Machine-learning estimates, not calculations

RuB2(001) grown on trigonal SiO2(10-11); surrogate r2SCAN+rVV10 (remark: this method failed a lab check: work of separation); work of separation 2.14 J/m2
Ta2AlC(0001) grown on VH2(110); surrogate r2SCAN+rVV10; work of separation 4.09 J/m2
SrHg(100) grown on Gd2BiO2(103); surrogate r2SCAN+rVV10; work of separation 1.5 J/m2
YB6(110) grown on CuAu(110); surrogate r2SCAN+rVV10; work of separation 2.47 J/m2
Fm-3m Na2Se(111) on P4/nmm BiOI(001); surrogate r2SCAN+rVV10; work of separation 0.25 J/m2
Fe(110) coating on PtSi(210) (MnP structure); surrogate r2SCAN+rVV10 (remark: this method has passed no lab check, and failed one on pairs that react); work of separation 3.08 J/m2
Ni3Si(110) grown on TaN(10-10) [P-62m]; surrogate r2SCAN+rVV10; work of separation 4.32 J/m2
Pnma SrY2O4(100) on P3121 BiPO4(0001); surrogate r2SCAN+rVV10; work of separation 1.09 J/m2
Y2C(0001) grown on Nb3Pt(111); surrogate r2SCAN+rVV10; work of separation 2.91 J/m2
Pa(101) grown on DyH2(111); surrogate r2SCAN+rVV10; work of separation 2.28 J/m2
P21/c Bi2O3(010) on Pbcn BiVO4(010); surrogate r2SCAN+rVV10; work of separation 0.45 J/m2
Pr2O2Te(103) grown on BiCuS2(001); surrogate r2SCAN+rVV10; work of separation 0.79 J/m2
Mo2C(101) grown on PaN(111); surrogate r2SCAN+rVV10; work of separation 4.33 J/m2
Ni(111) grown on Pm(0001); surrogate r2SCAN+rVV10; work of separation 3.58 J/m2
ScTe(10-10) grown on α-W(110); surrogate r2SCAN+rVV10; work of separation 1.53 J/m2
Nb3B4(001) grown on CeO2(111); surrogate r2SCAN+rVV10 (remark: this method failed a lab check: work of separation); work of separation 3.08 J/m2
Cu2HgGeS4(110) grown on SrN2O6(110); surrogate r2SCAN+rVV10; work of separation 0.33 J/m2
I-42m Cu2CdGeSe4(103) on Pnma K2SO4(100); surrogate r2SCAN+rVV10; work of separation 0.33 J/m2
RuAs2(101) grown on ZnCl2(010); surrogate r2SCAN+rVV10; work of separation 0.9 J/m2
Au(100) grown on LaSF(101); surrogate r2SCAN+rVV10 (remark: this method failed a lab check: work of separation); work of separation 1.05 J/m2
Pm-3m Ba3SnO(110) on Fm-3m PrN(100); surrogate r2SCAN+rVV10 (remark: this method failed a lab check: work of separation); work of separation 0.52 J/m2
PtIn2(111) grown on AlN(10-10); surrogate r2SCAN+rVV10 (remark: this method failed a lab check: work of separation); work of separation 1.27 J/m2
InSe(0001) [P63/mmc] grown on BaCO3(100); surrogate r2SCAN+rVV10; work of separation 0.24 J/m2
Pm-3m CoGa(110) on P-3m1 Ni2In3(01-11); surrogate r2SCAN+rVV10; work of separation 2.33 J/m2